# Predictions of a model fitted to DFT (not calculations)

YScMg4Zn2 (space group P1); ML-DFT-r2SCAN; estimated electronic band gap 0.00 eV
RhSb/GaAs(001) Schottky junction; ML-DFT-r2SCAN; specific interface energy γ$_{i}$ 0.88 J/m2
SrNi$_{3}$Sn$_{2}$ (space group P6$_{3}$/mmc); ML-DFT-r2SCAN; K$_{0}$ 78 GPa
NaMoF$_{4}$ (space group C2/c), (20-1) face; ML-r2SCAN+U; ionization energy 5.52 eV
CaO$_{2}$ (calcium peroxide) (space group C2/c), chlorine on the oxygen site; ML-DFT-HSE06 (remark: further charges may be stable); acceptor level (0/−) above E$_{v}$ 2.16 eV
melt-quenched amorphous P$_{0.71}$N$_{0.29}$ (density 2.518 g/cm³); ML-r2SCAN+rVV10 (remark: a learned potential made the glass); per-atom formation energy -0.20 eV per atom
NaAl$_{6}$Sb$_{6}$Cl (space group Pmn2$_{1}$); ML-r2SCAN+rVV10; modulus of elasticity in shear 21.0 GPa
film of RbHoSe$_{2}$(10-14) on InN(10-10); ML-r2SCAN+rVV10 with HSE06 band edges (remark: 4f levels left out); barrier height for holes going from the film to the substrate 0.22 eV
Ba2NbSi3 (space group P-62m), Nb and Si on each other's sites, charge: 0; ML-DFT-r2SCAN; energy cost of swapping two nearby atoms 3.00 eV
Bi(0001)/AlN(11−20) stack; ML-r2SCAN+rVV10 (remark: this method failed a lab check); reversible work per unit area to separate the interface into two free surfaces 0.50 J/m2
NiSi$_{64}$ (space group R-3m), iron on the nickel site; an ML model of the study of a defect (r2SCAN, against HSE06's band edges) (remark: further charges may be stable); ΔH$_{f}$ of the defect at E$_{F}$ = E$_{VBM}$ + E$_{g}$/2 in its most favorable growth limit 0.65 eV
amorphous In67Si17Ge11Ba5 oxide; ML-r2SCAN+rVV10 (remark: a learned potential made the glass); per-atom formation energy -2.07 eV per atom
Sc$_{5}$TiN$_{4}$ (space group Imm2); ML-DFT-r2SCAN; plasma frequency 2.53 eV
Cu$_{20}$O$_{8}$(AsO$_{4}$)$_{7}$(SeO$_{4}$) (space group P1); ML-r2SCAN+U; estimated electronic band gap 0.61 eV
SrZn$_{13}$S$_{14}$ (space group P3); ML-DFT-r2SCAN; ε(0) 9.6
amorphous Hf66Sn25Zr9 oxide; ML-r2SCAN+rVV10 (remark: a learned potential made the glass); mass per unit volume 8.37 g cm⁻³
Tl$_{2}$AlSrF$_{6}$ (space group I4/mmm); ML-DFT-r2SCAN; conduction-band effective mass 0.61 m_0
In$_{0.125}$Al$_{0.875}$As$_{0.5}$P$_{0.5}$/Al$_{x}$Ga$_{1-x}$As (x = 0.5625) heterostructure (substrate: GaP(001)); ML-HSE06 + SOC (remark: this method failed a lab check); barrier height for holes going from the first layer to the second layer -0.44 eV
TlFePO$_{4}$·6H$_{2}$O (space group Pmn2$_{1}$); ML-r2SCAN+rVV10; valence-band hole effective mass 34 m_0
Ti4Cr2Ga3C3 (space group C2/c), (131) surface; ML-RPBE; energy of nitrogen adsorption with the revised Perdew–Burke–Ernzerhof (RPBE) functional -1.32 eV
melt-quenched amorphous yttrium aluminum zirconium titanium oxynitride (Al/(Y+Al+Zr+Ti) = 0.06, Zr/(Y+Al+Zr+Ti) = 0.05, Ti/(Y+Al+Zr+Ti) = 0.04, N/(N+O) = 0.05); ML-r2SCAN with HSE06's shift (remark: a learned potential made the glass; this method failed a lab check); estimated Tauc optical gap 4.10 eV
Zn$_{3}$Ga$_{2}$Se$_{6}$ (space group R3), palladium on the zinc site; ML-DFT-HSE06 (remark: further charges may be stable); acceptor level (0/−) above E$_{v}$ 1.26 eV
Y3LuO6 (space group P2); ML-DFT-HSE06; high-frequency dielectric constant ε$_{∞}$ 3.61
R-3m TlBiTe2(0001) on F-43m InSb(111)A; ML-r2SCAN+rVV10 with HSE06 band edges; barrier height for holes going from the film to the substrate -0.42 eV